Machine-learning estimates, not calculations

Formula, Space group, System, Functional, Remark, Result
SnO2, P42/mnm, "+4 state of interstitial Mn, rutile", ML-r2SCAN, -, migration enthalpy 1 eV
4H-SiC, -, vacant Si site directly beside one Na atom in an interstitial position, ML-HSE06, shallow levels aren't counted, transition level below conduction band (-1/-2) 1.11 eV
alpha-Al2O3, R-3c, Be replacing an Al atom next to Zr substituting for Al, ML-HSE06, -, equilibrium binding energy at the conduction band's bottom -0.04 eV
HfO2, Pca21, 1NN complex of one Si atom in place of a host O atom with a single S atom replacing O, estimated HSE06, -, neutral complex dissociation energy 1.32 eV
zinc-blende InP, -, C_P substitution beside a C_In substitution, ML-estimated HSE06, -, binding energy (positive if they attract) (Fermi level at the conduction band's bottom) 0.7 eV
quartz (SiO2), P3221, Si_i interstitial beside Se at an O site, ML-HSE06, -, binding energy at E_F = the conduction band's bottom 0.97 eV
wurtzite GaN, -, first-neighbour pair formed by the Cr interstitial and Si substituting for Ga, ML-estimated HSE06, -, "energy lowering upon pairing, Si_Ga(+1) + Cr_i(+1) → Si_Ga–Cr_i(+2) -0.38 eV"
GeO2, P42/mnm, "As migration by the interstitial mechanism, rutile, charge -1", surrogate r2SCAN, -, diffusion barrier 0.94 eV
rock salt TiC, "Fm-3m, cubic", vacancy-mediated vanadium diffusion on the C sublattice, ML-predicted DFT-r2SCAN, -, migration barrier 4.51 eV
Y2O3, Ia-3, "Bi interstitial in the +3 charge state, bixbyite", ML-HSE06, -, kinetic barrier to long-range diffusion 1.73 eV
WSe2, -, "In on interstitial sites, q = +1, bulk 2H", ML-estimated r2SCAN, -, hopping barrier for long-range diffusion 1.57 eV
HfZrO4, Pc, "substitutional Ta on the Hf site and Ta on the Hf sublattice side by side, an ordered alloy", ML-predicted HSE06, shallow levels aren't counted, transition level below conduction band (-1/-2) 0.52 eV
cubic CeO2, -, Mn replacing a Ce atom beside F replacing an O atom, estimated HSE06, -, binding energy (positive if they attract) (F_O(+1) + Mn_Ce(-2) → F_O–Mn_Ce(-1)) 0.5 eV
Si-I, -, Cu atom at an interstitial site beside a C_i interstitial, ML-estimated HSE06, -, binding energy (positive if they attract) (C_i(0) + Cu_i(+1) → C_i–Cu_i(+1)) 0.81 eV
monoclinic ZrO2, -, complex of a single Zr vacancy and C occupying one O site at nearest-neighbour separation, ML-predicted HSE06, -, binding energy (positive if they attract) (C_O(+6) + v_Zr(-2) → C_O–v_Zr(+4)) 6.32 eV
bulk 2H-MoS2, -, nearest-neighbour pair of Ga substituting for Mo and the F-on-S substitution, estimated HSE06, -, binding energy associated with F_S(0) + Ga_Mo(-2) → F_S–Ga_Mo(-2) 1.6 eV
zinc-blende GaAs, -, lanthanum atom occupying a gallium site next to interstitial chlorine, surrogate HSE06, -, fixed-charge binding energy for La_Ga(0) + Cl_i(+1) → La_Ga–Cl_i(+1) 0.37 eV
MgO, Fm-3m, Be on Mg's site next to Ga on Mg's site, estimated HSE06, shallow levels aren't counted, thermodynamic +1/-1 level above the valence band 5.36 eV
zinc-blende GaP, -, nearest-neighbour pair of the C interstitial and one Si atom in place of a host Ga atom, ML-predicted HSE06, -, charge-neutral pair binding energy 1.78 eV
wurtzite AlN, -, 1NN complex of one Sc atom in place of a host Al atom with Be at an interstitial site, ML-estimated HSE06, -, "energy lowering upon pairing, Sc_Al(0) + Be_i(+2) → Sc_Al–Be_i(+2) 0.36 eV"
diamond, -, first-neighbour pair formed by one K atom in an interstitial position and Be at a site normally held by C, ML-HSE06, -, defect-pair binding energy for Be_C(0) + K_i(+1) → Be_C–K_i(+1) 2.2 eV
β-Ga2O3, -, interstitial fluorine beside substitutional scandium on the gallium sublattice, ML-estimated HSE06, -, binding energy of the complex formed via Sc_Ga(0) + F_i(-1) → Sc_Ga–F_i(-1) 0.59 eV
SiGe, F-43m, "Ag migration by the interstitial mechanism, ordered zinc-blende, charge 0", ML-estimated HSE06, -, kinetic barrier to long-range diffusion 0.53 eV
β-Si3N4, P63/m, single Mg atom replacing Si directly beside an extra Na atom between lattice sites, estimated HSE06, shallow levels aren't counted, ε(0/-1) referenced to the valence band edge 0.83 eV